{"compound": "LuTe", "space_group": "Fm-3m", "method": "ML-r²SCAN+rVV10", "ε″ (interband, 1.5 eV)": 3.6}